# Approximate values from a learned model for materials that may not exist

ML-r²SCAN run on Y3InCSe (space group P6_3mc) finished: shear modulus = 44 GPa
ML-r²SCAN run on Ca4Y2Cd4CoTe6Se6 (space group C2) finished: shear modulus = 17 GPa
ML-r²SCAN run on Pd4GaSn2 (space group P1) finished: shear modulus = 36 GPa
ML-r²SCAN run on YCuZnTa (space group R3m) finished: shear modulus = 39 GPa
ML-r²SCAN run on CaLaPd6 (space group P-6m2) finished: shear modulus = 36 GPa
ML-r2SCAN+U run on CrBr2·2H2O (space group C2/m) finished: shear modulus = 8 GPa
ML-r²SCAN run on U2Au (space group Fmmm) finished: shear modulus = 35 GPa
ML-r²SCAN run on WO2F2 (space group R3c) finished: shear modulus = 18 GPa